Properties predicted by machine learning for known or invented materials (not first-principles results)

| crystal | functional | electron barrier [eV] |
|---|---|---|
| Re(0001) on SiC(101̄0) (4H type) | ML-r²SCAN+rVV10 with HSE06 band edges | 1.63 |
| Pb(111) on spinel-type MgGa₂O₄(001) | ML-r²SCAN+rVV10 with HSE06 band edges | 1.31 |
| Ag(001) on GeO₂(110) (rutile type) | ML-r²SCAN+rVV10 with HSE06 band edges | 0.42 |
| Cd(0001) on HfO₂(110) (polar orthorhombic hafnia type) | ML-r²SCAN+rVV10 with HSE06 band edges | 2.49 |
| Nb(110) on CeO2(111) (fluorite structure) | ML-r²SCAN+rVV10 with HSE06 band edges | 0.67 |
| Al(111) on β-YF3-type YF₃(010) | ML-r²SCAN+rVV10 with HSE06 band edges | 3.01 |
| CoAl(110) on TiO₂(110) (brookite type) | ML-r²SCAN+rVV10 with HSE06 band edges | 0.35 |
| Al₃Sc(111) on wurtzite-type ZnO(101̄0) | ML-r²SCAN+rVV10 with HSE06 band edges | -0.32 |
| Bi(0001) on ZrO₂(1̄11) (baddeleyite type) | ML-r²SCAN+rVV10 with HSE06 band edges | 1.51 |
| Mg(0001) on γ-LiAlO2-type LiAlO₂(100) | ML-r²SCAN+rVV10 with HSE06 band edges | 1.72 |
| Na(110) on orthorhombic perovskite-type CaTiO₃(001) | ML-r²SCAN+rVV10 with HSE06 band edges | -0.09 |
| Ce(001) on zircon-type ZrSiO₄(100) | ML-r²SCAN+rVV10 with HSE06 band edges | 1.34 |